crystal & symmetry & system & functional & energy to exchange two nearby atoms [eV] \\
\hline
AlSn2NbO6 & R3, rhombohedral & (Sn_Nb + Nb_Sn) defect complex, charge: 0 & ML-r2SCAN+U & 1.73 \\
strontium scandate & P2_1/m, monoclinic & (Sc_Sr + Sr_Sc) defect complex, charge: 0 & ML-r2SCAN & 3.18 \\
K2LiVO4 & C2 & V and O on each other's sites, charge: 0 & ML-r2SCAN & 8.61 \\
Sc5Bi4Ag & P4/mmm, tetragonal & (Ag_Bi + Bi_Ag) defect complex, charge: 0 & ML-r2SCAN & 1.00 \\
Ni3Sb4O6F6 & I-43m, cubic & (Ni_Sb + Sb_Ni) defect complex, charge: 0 & ML-r2SCAN+U & 2.95 \\
SnZnPdO3 & C2/m & Zn and Sn on each other's sites, charge: 0 & ML-r2SCAN & 0.35 \\
Li2FeH2Pt5 & R-3m, rhombohedral & (Fe_Pt + Pt_Fe) defect complex, charge: 0 & ML-r2SCAN & 0.49 \\
CaMgSi2 & Cmcm & Si and Mg on each other's sites, charge: 0 & ML-r2SCAN & 1.35 \\
MgWTe3O12 & P2, monoclinic & (W_Te + Te_W) defect complex, charge: 0 & ML-r2SCAN & 0.03 \\
Pb2HfTiO6 & P2_1/c, monoclinic & (Ti_Hf + Hf_Ti) defect complex, charge: 0 & ML-r2SCAN & 0.04 \\
Nb2RhC & P6_3/mmc, hexagonal & (Rh_Nb + Nb_Rh) defect complex, charge: 0 & ML-r2SCAN & 2.46 \\
Mn3Fe7B10 & Pccn, orthorhombic & (B_Mn + Mn_B) defect complex, charge: 0 & ML-r2SCAN & 3.73 \\
Sn6GeO8 & P63mc & Ge and Sn on each other's sites, charge: 0 & ML-r2SCAN & 0.58 \\
La6WO12 & R-3, rhombohedral & (La_W + W_La) defect complex, charge: 0 & ML-r2SCAN & 1.71 \\
MnSn7O16 & Immm, orthorhombic & (Sn_Mn + Mn_Sn) defect complex, charge: 0 & ML-r2SCAN & -0.01 \\
Mg2Al3Si2 & C2/m & Si and Al on each other's sites, charge: 0 & ML-r2SCAN & 0.50 \\
K4PuF10 & C2/m & Pu and K on each other's sites, charge: 0 & ML-r2SCAN+U & 2.18 \\
FeNbO4 & C2/m & Fe and Nb on each other's sites, charge: 0 & ML-r2SCAN & 1.40 \\
ruthenium aluminide & P4/mmm, tetragonal & (Al_Ru + Ru_Al) defect complex, charge: 0 & ML-r2SCAN & 2.10 \\
Sc6RhCu5 & Cmmm, orthorhombic & (Rh_Sc + Sc_Rh) defect complex, charge: 0 & ML-r2SCAN & 2.08 \\
Zr3Ga & Pm-3n, cubic & (Ga_Zr + Zr_Ga) defect complex, charge: 0 & ML-r2SCAN & 1.28 \\
Bi2CuO6 & P2_1/c, monoclinic & (Bi_Cu + Cu_Bi) defect complex, charge: 0 & ML-r2SCAN & 1.49 \\
LaCuSb2 & P4/nmm, tetragonal & (Cu_Sb + Sb_Cu) defect complex, charge: 0 & ML-r2SCAN+rVV10 & 2.91 \\
Li2PdS & F-43m & Pd and S on each other's sites, charge: 0 & ML-r2SCAN+rVV10 & 2.35 \\